- Zr<sub>3</sub>Ta<sub>3</sub>Co<sub>4</sub>Os<sub>2</sub>O<sub>24</sub> (space group Amm2): ML-r2SCAN+U C<sub>33</sub> 389 GPa
- Y<sub>8</sub>Ge<sub>3</sub>AsTe<sub>4</sub> (space group R-3m): ML-r2SCAN+rVV10 reflectance at a wavelength of 650 nm 39 %
- NiRh<sub>2</sub>O<sub>6</sub> (space group Cm): ML-r²SCAN C<sub>11</sub> 262 GPa
- Y<sub>2</sub>Rh<sub>3</sub>IrGe<sub>4</sub> (space group P-4m2): ML-r²SCAN (remark: probably metallic, and in good metals electrons carry most of the heat) κ<sub>min</sub> 0.9 W m⁻¹ K⁻¹
- Sr3Y3N5 (space group Cm), at 300 K: ML-r²SCAN median mean free path of heat carriers 33 nm
- La6Te4S5 (space group Ibam): ML-r2SCAN+rVV10 estimated dE_g/d ln V 2.2 eV
- GdYPb<sub>2</sub>O<sub>7</sub> (space group Pnnn), point defect V<sub>Pb</sub><sup>0</sup>, Pb-rich chemical potentials: ML-r²SCAN unrelaxed formation energy E<sub>f</sub> 10 eV
- La<sub>2</sub>MgIn<sub>3</sub>Si<sub>4</sub> (space group I-4): ML-r²SCAN imaginary dielectric function ε<sub>2</sub> (interband only) at 5 eV 7.0